Estimates for ideal, clean interfaces

Crystal  Theory  Remark  Work of separation [J/m²]
NiB(010)/SrMg(111)  ML-estimated r²SCAN+rVV10  -  2.2
Zr(0001) on CoO-ended PtCoO2(01−11) (delafossite structure)  ML-estimated r²SCAN+rVV10  this method has passed no lab check, and failed one on pairs that react  5
Pt(111)/BaAg5(11-21)  ML-estimated r²SCAN+rVV10  -  2.9
TaSi2(10-10)/ZrB2(0001)  ML-estimated r²SCAN+rVV10  -  4.3
ZrTe2(0001)/GaAs(111)A  ML-estimated r²SCAN+rVV10  this method failed a lab check: work of separation  0.5
Ta5B6(111)/Ti3InN(100)  ML-estimated r²SCAN+rVV10  -  3.7
YIr2(100)/BeS(100)  ML-estimated r²SCAN+rVV10  this method failed a lab check: work of separation  2
rhombohedral MoS2(0001)/AlInN2(110) [wurtzite (10-10)]  ML-estimated r²SCAN+rVV10  -  0.7
TiO2(001) (brookite type) covered by Ni(111)  ML-estimated r²SCAN+rVV10  this method failed a lab check: a work of adhesion's change between two substrates  1.4
ζ-Fe2N-type W2C(101) covered by Ni(001)  ML-estimated r²SCAN+rVV10  this method has passed no lab check, and failed one on pairs that react  4.5
Pnma Ni2Si(001) on I41md NbP(103)  ML-estimated r²SCAN+rVV10  -  3.1
Cmcm YGe3(001) on P63/mmc Ti2AlC(0001)  ML-estimated r²SCAN+rVV10  -  3.5
Pd2Si(10-10)/Nb3Pt(110)  ML-estimated r²SCAN+rVV10  -  4.1
WSi2(001)/YNiSb(110)  ML-estimated r²SCAN+rVV10  this method failed a lab check: work of separation  2.5
HoRh(100)/In(101)  ML-estimated r²SCAN+rVV10  -  3.1
Pd7Se2(001)/Au(111)  ML-estimated r²SCAN+rVV10  -  2.1
sinoite-type Si2N2O(010) covered by K(110)  ML-estimated r²SCAN+rVV10  this method failed its lab check  1.2
Mo3B2(201)/TaSe3(001)  ML-estimated r²SCAN+rVV10  -  1.7
AgInS2(110)/MgAl2O4(110)  ML-estimated r²SCAN+rVV10  -  1
NbAs2(20-1)/Ti5Si4(101)  ML-estimated r²SCAN+rVV10  -  2.8
Ni3Si(110)/trigonal SiO2(01-11)  ML-estimated r²SCAN+rVV10  this method failed a lab check: work of separation  2.2
LaGa2(10-12)/CaCl2(100)  ML-estimated r²SCAN+rVV10  this method failed a lab check: work of separation  0.7
hexagonal YSi2(10-10)/SnO2(110)  ML-estimated r²SCAN+rVV10  this method failed a lab check: work of separation  1.4
YGa2(10-11)/InTe(111)  ML-estimated r²SCAN+rVV10  -  1.2